These notes report only estimates from a machine-learned model of what the named methods would give, not calculations or measurements. Some random noise has been added.

The table lists the ML-predicted r2SCAN bulk-to-interface segregation energy for an interface between TaAl3 and Si(001) containing the Fe interstitial (remark: an idealized interface) as about -2.6 eV.
Turning to the vanadium interstitial at the interface between Ti (hcp) and Si(001) (remark: an idealized interface), the ML-predicted r2SCAN segregation energy (negative when the best interface site is more stable than a site inside the semiconductor) amounts to -3.1 eV.
For SiC (F-43m) with the Sb-on-C substitution sitting right next to one As atom in place of a host C atom, the binding energy (drop in energy from two distant neutral defects to one neutral pair) expected from ML-predicted HSE06 is about 0.2 eV.
ML-predicted r2SCAN+rVV10 relaxed work of separation (cost per unit area of detaching the film, with the impurity on the more favourable face) for Rh(111) on Li2CO3(001) (zabuyelite structure) with F at 9.7 atoms per nm² between them (remark: this method failed a lab check: a work of adhesion's change between two substrates): 0.60 J/m².
[ML-predicted r2SCAN+rVV10] The work of separation for the In(101)/MoSi-ended Mo3Si(001) (A15 structure) boundary decorated with a sheet density of 5.9e14 Cl atoms per cm² (remark: this method has passed no lab check, and failed one on pairs that react) is 0.9 J/m2.
We report the ML-predicted r2SCAN+rVV10 relaxed work of separation for CoAl(110) deposited over 2/3 ML of C on Ta-ended TaN(10-11) (tungsten carbide structure) (remark: this method has passed no lab check, and failed one on pairs that react) as 3.7 J/m².
The ML-predicted r2SCAN result for the relaxed work of adhesion of the NiAl(110)/Al-ended 211 MAX-type Ti2AlC(0001) stack with a sheet density of 3.4e14 Cr atoms per cm² between the layers (remark: not checked against measurements) is 2.7 J/m².
The ML-predicted r2SCAN number for the best-site segregation energy (interface minus semiconductor interior) of an interstitial Al atom at the Ge(110) face beneath a layer of FeGe (FeSi type) (remark: an idealized interface) is -3.3 eV.
In the ML-predicted HSE06 description of the 1NN complex of Br on a host lattice site with substitutional In on the Si site in Si (Fd-3m), the binding energy (drop in energy from two distant neutral defects to one neutral pair) is 1.8 eV.
For the interface between Sb(0001) and LaPO4(010) (monazite structure) containing B impurities at 9.3e14 cm⁻² (remark: not checked against measurements), we find the ML-predicted r2SCAN relaxed work of separation to be 0.11 J/m2.
In this work, the pair binding energy for an extra Pd atom between lattice sites and the Se-on-Si substitution side by side in SiGe, ordered as zinc blende (the real alloy is random) (remark: all defects neutral) at the ML-predicted HSE06 level is 0.64 eV.
The short answer is that the ML-predicted r2SCAN work of adhesion (energy per area to part the interface into relaxed surfaces, leaving the impurity where the energy is lower) for a layer of Ni(111) on a substrate of Al2O3(100) (β-gallia structure) with H impurities at 1.2e15 cm⁻² sandwiched between them (remark: not checked against measurements) is about 0.0 J/m2.
